Surrogate-model predictions

CoAl(110)/TiO(201); ML-predicted r2SCAN+rVV10; interfacial work of separation 2.7 J/m²
SnO(001) (litharge structure)–Ce(111) interface; ML-predicted r2SCAN+rVV10 (remark: this method failed a lab check: a work of adhesion's change between two substrates); interfacial work of separation 0.9 J/m²
HfGe2(001)/NbSe2(0001); ML-predicted r2SCAN+rVV10; interfacial work of separation 0.9 J/m²
RbSmSe2(10-14)/B(10-11); ML-predicted r2SCAN+rVV10; interfacial work of separation 1.5 J/m²
TaB(111)/HoRh(110); ML-predicted r2SCAN+rVV10; interfacial work of separation 3.6 J/m²
GdVO4(100)/Cu2HgSiSe4(110); ML-predicted r2SCAN+rVV10; interfacial work of separation 0.3 J/m²
AuSn(0001)/Sc2C(10-10); ML-predicted r2SCAN+rVV10; interfacial work of separation 3.1 J/m²
YTaO4(010) (M′-fergusonite structure)–Sr(111) interface; ML-predicted r2SCAN+rVV10 (remark: this method failed a lab check: a work of adhesion's change between two substrates); interfacial work of separation 0.9 J/m²